| formula | symmetry | functional | transverse sound speed [km/s] |
|---|---|---|---|
| C16H18Cl2N2O10Pd | P-1 | ML-r2SCAN+rVV10 | 1.8 |
| Sr3Pt3Si4 | I-43d | ML-r2SCAN+rVV10 | 2.2 |
| ZrZn4Sn6Ge2 | Cm | ML-r2SCAN | 2.0 |
| Y(NO3)3 | P21/c | ML-r2SCAN+rVV10 | 2.2 |
| Ba2Co4SnGe3 | P-4m2 | ML-r2SCAN | 2.3 |
| Ba5Si3 | P63/mcm | ML-r2SCAN+rVV10 | 1.7 |
| Zr5O3 | C2/c | ML-r2SCAN | 3.8 |
| SrPd | Cmcm | ML-r2SCAN | 1.9 |
| Y2Ru5Ga9 | Cm | ML-r2SCAN | 2.8 |
| Sr2Hf2Mg3Al4Au16 | R-3m | ML-r2SCAN | 1.6 |
| Nb2O5 | Pbam | ML-r2SCAN | 3.0 |
| Sc3Te2S2 | C2/m | ML-r2SCAN | 2.9 |